Neural-network predictions for known or invented materials (not simulated directly):

formula  space group  case  functional  remark  result
ReRu2IrSi6  Pbcn  -  ML-DFT (r2SCAN)  -  compression modulus 223 GPa
ZnO/In0.125Al0.375Ga0.5N heterostructure, (0001) orientation, at the in-plane lattice constant of Al0.1875Ga0.8125N  -  -  ML-HSE06 with spin–orbit coupling  this method failed a lab check  conduction band step from ZnO to In0.125Al0.375Ga0.5N 0.4 eV
Na2PO3  C2/m  T = 300 K  ML-DFT (r2SCAN)  -  monoisotopic lattice thermal conductivity 2.3 W/(m K)
CsLiHgSe2 (100) surface  I-4m2  -  ML-DFT (r2SCAN)  -  specific surface energy 0.3 J m⁻²
InGa4As4Sb  R3m  -  ML-hybrid DFT (HSE06)  -  estimated Eg 0.4 eV
Ca4Pd  R-3m  -  ML-DFT (r2SCAN)  -  plasma energy ħω_p 3.3 eV
ZnGa2TiO6  R3  -  ML-DFT (r2SCAN)  -  static relative permittivity 22
AlN(10-10) covered by CrB  -  -  ML-r2SCAN with HSE06 band edges  this method failed a lab check  Ec − EF at the interface 2.7 eV
Nb4Co2CuSe4S8  C2/m  -  ML-hybrid DFT (HSE06)  -  estimated Eg 0.0 eV
CaLa3N4  Pm-3m  -  ML-DFT (r2SCAN)  -  estimated Eg 0.0 eV
Ca2HfCo2SI2 (001) surface  Pmmn  -  ML-DFT (r2SCAN)  -  work function Φ 3.7 eV
BaCdTlSbO6  R3  -  ML-hybrid DFT (HSE06)  -  E_form -1.5 eV atom⁻¹
Co3Bi4Te4Ir  Imm2  -  ML-hybrid DFT (HSE06)  -  estimated Eg 0.0 eV
ThNI  P4/nmm  -  ML-DFT (r2SCAN)  without LO-TO splitting  highest Γ-point phonon frequency 573 cm-1
PuUTa4  Pc  -  ML-DFT (r2SCAN)  -  estimated Eg 0.0 eV
Sn7TiO16  Immm  oxygen interstitial (O_i)  an ML model of the study of a defect (r2SCAN, against HSE06's band edges)  further charges may be stable  E_f(defect) at EF = (EV + EC)/2 for the most favorable chemical potentials 3.4 eV